These calculated values have been blurred a little, so none is exact

Q: What does approximate HSE06 give for the tin-sodium pair (Sn(Si)–Na(i)) in diamond cubic silicon (Fd-3m)?
A: The Eb (> 0 is attractive) for Sn(Si)^0 + Na(i)^+ -> (Sn(Si)-Na(i))^+ is 0.55 eV.

Task: estimate the approximate HSE06 result for the indium-tin pair (In(Hf)–Sn(Hf)) in monoclinic hafnium oxide.
Answer: Eb (> 0 is attractive) for In(Hf)^0 + Sn(Hf)^0 -> (In(Hf)-Sn(Hf))^0 0.2 eV

Task: estimate the approximate HSE06 result for the nitrogen-tellurium pair (N(P)–Te(P)) in cubic gallium phosphide.
Answer: Eb (> 0 is attractive) for N(P)^0 + Te(P)^+ -> (N(P)-Te(P))^+ 0.18 eV

Task: estimate the approximate HSE06 result for the boron-nitrogen pair (B(Si)–N(O)) in hafnon (hafnium silicate).
Answer: Eb (> 0 is attractive) for B(Si)^- + N(O)^- -> (B(Si)-N(O))^2- -0.39 eV

Task: estimate the approximate HSE06 result for the nitrogen-hydrogen pair (N(O)–H(i)) in C-type yttrium oxide.
Answer: Eb (> 0 is attractive) for N(O)^2+ + H(i)^+ -> (N(O)-H(i))^3+ -0.75 eV

Task: estimate the approximate HSE06 result for the arsenic-hydrogen pair (As(B)–H(i)) in zinc-blende boron arsenide.
Answer: Eb (> 0 is attractive) for Fermi level at the valence band maximum 0.38 eV

Q: What does approximate HSE06 give for Ti on Mg's site next to a vacancy of O in MgO (Fm-3m)?
A: The Eb (> 0 is attractive) for Ti(Mg)^0 + V(O)^0 + e⁻ -> (Ti(Mg)-V(O))^- is 0.52 eV.

Task: estimate the approximate HSE06 result for the vacancy-hydrogen pair (V(Zn)–H(i)) in zinc telluride (F-43m).
Answer: Eb (> 0 is attractive) for neutral pair from neutral constituents 2.07 eV

Task: estimate the approximate HSE06 result for the arsenic-boron pair (As(Si)–B(Si)) in 4H-silicon carbide.
Answer: Eb (> 0 is attractive) for Fermi level at the conduction band minimum 0.58 eV

Task: estimate the approximate HSE06 result for the gallium-potassium pair (Ga(Sn)–K(Sn)) in alpha-tin monoxide.
Answer: Eb (> 0 is attractive) for Ga(Sn)^- + K(Sn)^- -> (Ga(Sn)-K(Sn))^2- 0.28 eV

Task: estimate the approximate HSE06 result for C on Ga's site next to Fe on Ga's site in wurtzite GaN (P63mc).
Answer: Eb (> 0 is attractive) for neutral pair from neutral constituents 1.56 eV

Task: estimate the approximate HSE06 result for the silicon-oxygen pair (Si(Hf)–O(i)) in ordered Hf0.5Zr0.5O2 (Pc) (alloy in an ordered configuration) (remark: some electrons of Si_Hf–O_i(-4) may be the host's own; Si_Hf–O_i(-4) may not be converged; some electrons of Si_Hf(-2) may be the host's own).
Answer: Eb (> 0 is attractive) for Si(Hf)^2- + O(i)^2- -> (Si(Hf)-O(i))^4- 0.37 eV

Q: What does approximate HSE06 give for the aluminum-indium pair (Al(Sn)–In(Sn)) in cassiterite (tin dioxide)?
A: The Eb (> 0 is attractive) for Al(Sn)^- + In(Sn)^- -> (Al(Sn)-In(Sn))^2- is -0.32 eV.

Task: estimate the approximate HSE06 result for the nitrogen-vacancy pair (N(O)–V(O)) in quartz-type germanium dioxide (remark: N_O–v_O(+2) has rearranged away from the named sites; a lower state of N_O–v_O(+2) may be missing).
Answer: Eb (> 0 is attractive) for N(O)^0 + V(O)^2+ -> (N(O)-V(O))^2+ 0.67 eV

Q: What does approximate HSE06 give for the hafnium-silicon pair (Hf(In)–Si(Ga)) in IGZO (P2/m) (alloy in an ordered configuration)?
A: The Eb (> 0 is attractive) for Hf(In)^+ + Si(Ga)^+ -> (Hf(In)-Si(Ga))^2+ is -0.58 eV.

Task: estimate the approximate HSE06 result for the vacancy-hydrogen pair (V(N)–H(i)) in disilicon dinitride oxide (Cmc21) (remark: v_N–H_i can rearrange into a lower defect; v_N can rearrange into a lower defect).
Answer: Eb (> 0 is attractive) for V(N)^+ + H(i)^+ -> (V(N)-H(i))^2+ -0.39 eV

Task: estimate the approximate HSE06 result for the germanium-vacancy pair (Ge(La)–V(O)) in hexagonal lanthanum oxide (P-3m1).
Answer: Eb (> 0 is attractive) for Ge(La)^+ + V(O)^2+ -> (Ge(La)-V(O))^3+ 0.4 eV

Task: estimate the approximate HSE06 result for Sc on Zr's site next to Ta on Zr's site in monoclinic ZrO2 (P21/c).
Answer: Eb (> 0 is attractive) for Sc(Zr)^- + Ta(Zr)^0 -> (Sc(Zr)-Ta(Zr))^- -0.04 eV

Task: estimate the approximate HSE06 result for the tin-hydrogen pair (Sn(C)–H(i)) in carbon (Fd-3m).
Answer: Eb (> 0 is attractive) for Sn(C)^0 + H(i)^+ -> (Sn(C)-H(i))^+ 0.94 eV

Q: What does approximate HSE06 give for the molybdenum-oxygen pair (Mo(In)–O(i)) in bixbyite indium oxide?
A: The Eb (> 0 is attractive) for neutral pair from neutral constituents is 2.95 eV.

Q: What does approximate HSE06 give for the gallium-phosphorus pair (Ga(Si)–P(Si)) in α-quartz silica?
A: The Eb (> 0 is attractive) for Ga(Si)^0 + P(Si)^+ -> (Ga(Si)-P(Si))^+ is 0.18 eV.

Task: estimate the approximate HSE06 result for B on Be's site next to B on Be's site in wurtzite BeO (P63mc) (remark: the host may rearrange around B_Be–B_Be(-4); B_Be–B_Be(-4) may not be converged).
Answer: Eb (> 0 is attractive) for B(Be)^3- + B(Be)^- -> (B(Be)-B(Be))^4- 2.55 eV

Task: estimate the approximate HSE06 result for Hf on Al's site next to N on O's site in theta-Al2O3 (C2/m).
Answer: Eb (> 0 is attractive) for Hf(Al)^+ + N(O)^0 -> (Hf(Al)-N(O))^+ -0.24 eV

Q: What does approximate HSE06 give for the beryllium-phosphorus pair (Be(In)–P(In)) in zinc-blende indium phosphide (F-43m)?
A: The Eb (> 0 is attractive) for Be(In)^- + P(In)^2+ -> (Be(In)-P(In))^+ is 0.34 eV.